# ML estimates (not simulated directly)

At the ML-r2SCAN+rVV10 shifted to the HSE06 gap level, HfSeSO6 [Cmc21, No. 36] shows a RI (long-wavelength limit) of 1.79.
According to ML-r2SCAN shifted to the HSE06 gap, Zn5In2Ga3P5S5 [Cm] has a RI (long-wavelength limit) of 2.64.
According to ML-r2SCAN+rVV10 shifted to the HSE06 gap, Si16H11FO4 [P-1, No. 2] has a RI (long-wavelength limit) of 2.27.
At the ML-r2SCAN shifted to the HSE06 gap with spin–orbit coupling level, FrScS2 [R-3m] shows a RI (long-wavelength limit) of 2.34.
According to ML-r2SCAN+rVV10 shifted to the HSE06 gap, BaSrCuP2 [Cmc21, No. 36] has a RI (long-wavelength limit) of 3.55.
At the ML-r2SCAN+U shifted to the HSE06 gap level, FeZrH6 [P-1, No. 2] shows a RI (long-wavelength limit) of 2.64.
At the ML-r2SCAN shifted to the HSE06 gap level, CsKRb8Re2O12 [F-43m] shows a RI (long-wavelength limit) of 1.85.
At the ML-r2SCAN+U shifted to the HSE06 gap level, Mn(BF4)F [P-1, No. 2] shows a RI (long-wavelength limit) of 1.394.